Estimated by a model fitted to DFT

Compound & Theory & Remark & Work of separation [J/m²] \\
\hline
Fm-3m HfN(100) on P63/mmc Ti3AlC2(0001) & ML-predicted r2SCAN+rVV10 & - & 2.57 \\
cubic HfRu (111)/orthorhombic Ni2Ge (100) interface & ML-predicted r2SCAN+rVV10 & - & 4.17 \\
pyrochlore Bi2Ir2O7 (111)/monoclinic Co2Al9 (101) interface & ML-predicted r2SCAN+rVV10 & - & 3.16 \\
D03 Fe3Al (110)/cubic ZrO2 (110) interface & ML-predicted r2SCAN+rVV10 & this method failed a lab check: work of separation & 1.82 \\